Predictions of a model fitted to DFT (not simulated directly).

orthorhombic CaFeOS [Cmc21, orthorhombic] by ML-DFT (r2SCAN) (remark: without LO-TO splitting) => top zone-centre optical mode 571 cm^-1